Properties predicted by machine learning for materials that may not exist (not simulated directly):

ML-r²SCAN+rVV10 run on bilayer MnY2Te4 (remark: this method failed a lab check) finished: work of separation W_sep = 0.28 J/m^2
ML-r²SCAN+rVV10 run on SO2 homobilayer (remark: this method failed a lab check) finished: work of separation W_sep = 0.19 J/m^2
ML-r²SCAN+rVV10 run on LaI2 homobilayer (remark: this method failed a lab check) finished: work of separation W_sep = 0.21 J/m^2
ML-r²SCAN+rVV10 run on Ti2PSe2 homobilayer (remark: this method failed a lab check) finished: work of separation W_sep = 0.37 J/m^2
ML-r²SCAN+rVV10 run on TcO3F homobilayer (remark: this method failed a lab check) finished: work of separation W_sep = 0.28 J/m^2
ML-r²SCAN+rVV10 run on bilayer Cr3S4 (remark: this method failed a lab check) finished: work of separation W_sep = 0.37 J/m^2
ML-r²SCAN+rVV10 run on Ti2PS2 homobilayer (remark: this method failed a lab check) finished: work of separation W_sep = 0.37 J/m^2
ML-r²SCAN+rVV10 run on Bi2Te2S homobilayer (remark: this method failed a lab check) finished: work of separation W_sep = 0.29 J/m^2
ML-r²SCAN+rVV10 run on AuAgI4 homobilayer (remark: this method failed a lab check) finished: work of separation W_sep = 0.26 J/m^2
ML-r²SCAN+rVV10 run on SrHI homobilayer (remark: this method failed a lab check) finished: work of separation W_sep = 0.25 J/m^2
ML-r²SCAN+rVV10 run on LuTe3 homobilayer (remark: this method failed a lab check) finished: work of separation W_sep = 0.39 J/m^2
ML-r²SCAN+rVV10 run on MnSb2Te4 homobilayer (remark: this method failed a lab check) finished: work of separation W_sep = 0.31 J/m^2
ML-r²SCAN+rVV10 run on bilayer NiC4N2H8O4 (remark: this method failed a lab check) finished: work of separation W_sep = 0.55 J/m^2
ML-r²SCAN+rVV10 run on Ca2Al2S5 homobilayer (remark: this method failed a lab check) finished: work of separation W_sep = 0.26 J/m^2
ML-r²SCAN+rVV10 run on NbSe2S2 homobilayer (remark: this method failed a lab check) finished: work of separation W_sep = 0.29 J/m^2
ML-r²SCAN+rVV10 run on MoCdTeO6 homobilayer (remark: this method failed a lab check) finished: work of separation W_sep = 0.55 J/m^2